ML-DFT (r2SCAN) predicts that 58.5Al$_{2}$O$_{3}$-37.4SiO$_{2}$-4.1Y$_{2}$O$_{3}$ glass (mol%) (remark: a learned potential made the glass) has a static dielectric constant of 7.8.

ML-hybrid DFT (HSE06) predicts that LiSe$_{2}$Sm (R$\bar{3}$m, rhombohedral) (remark: without LO-TO splitting) has a highest Γ-point phonon frequency of 242 cm^-1.

ML-DFT (r2SCAN) predicts that the InGaAs$_{2}$ (001)/Zr$_{2}$Ni interface has an interface energy of -0.62 J m-2.

ML-r2SCAN+rVV10 gives C$_{8}$H$_{10}$N$_{4}$NiO$_{6}$Se$_{2}$ (P$\bar{1}$, triclinic) a hole effective mass m$_{p}$* of 6.7 mₑ.

ML-DFT (r2SCAN) predicts that a neutral O vacancy in Ba2MnGe2O7 (C2/m) (O-rich) has a defect formation energy of 3.48 eV.

ML-r2SCAN+U predicts that a neutral vacancy on the oxygen sublattice in BaCoMo$_{8}$O$_{16}$ (Cc, monoclinic) (O-rich conditions) has a defect formation energy of 4.61 eV.

ML-hybrid DFT (HSE06) predicts that Na2La3Bi3O10 (P4/mmm) has an ε$_{∞}$ of 4.32.

ML-RPBE predicts that an IrLaMg$_{4}$(0001) slab (P3$_{2}$21, trigonal) has an energy of hydrogen adsorption with the revised Perdew–Burke–Ernzerhof (RPBE) functional of -0.50 eV.